Estimated by a model fitted to DFT

## SiC (F-43m), V_Si-mediated O_Si diffusion, 3C, q = -1
ML-r2SCAN meta-GGA results
migration barrier: 6.1 eV

## HfO2 (Pca21), V_Hf-mediated P_Hf diffusion, polar orthorhombic, q = -3
ML-estimated r2SCAN meta-GGA results
migration barrier: 3.5 eV

## GeO2 (P42/mnm), migration of the B interstitial, rutile, q = +1
ML-estimated r2SCAN meta-GGA results
migration barrier: 1.32 eV

## AlAs (F-43m), Ga migration by the vacancy mechanism, zinc-blende, on As's site, paired with a vacancy of As, charge +3
surrogate r2SCAN meta-GGA results
migration barrier: 2.19 eV

## Sc2O3 (Ia-3), Cl migration by the vacancy mechanism, bixbyite, on O's site, paired with a vacancy of O, charge +1
ML-HSE06 hybrid DFT results
migration barrier: 3.09 eV

## TiO2 (I41/amd), migration of the Ge interstitial, anatase, q = 0
ML-estimated r2SCAN meta-GGA results
migration barrier: 1.02 eV

## C (Fd-3m), migration of the As interstitial, diamond-cubic, q = -1
ML-predicted HSE06 hybrid DFT results
migration barrier: 4.72 eV

## ZnTe, migration of the Sr interstitial, q = +2
ML-estimated HSE06 hybrid DFT results
migration barrier: 1.27 eV

## GaP (F-43m), vanadium migration by the interstitial mechanism, zinc-blende, charge +1
ML-estimated HSE06 hybrid DFT results
migration barrier: 1.01 eV

## CdTe, migration of the N interstitial, q = -3
ML-predicted r2SCAN meta-GGA results
migration barrier: 1.35 eV

## HfZrO4 (Pc), migration of the Cu interstitial, ordered ferroelectric, q = -1
ML-estimated r2SCAN meta-GGA results
migration barrier: 1.19 eV